Estimated by a model fitted to DFT

When P21/c MoO2(010) on P4/mmm FeNi(101) is calculated with estimated r2SCAN+rVV10, the interfacial work of separation is 2.28 J/m².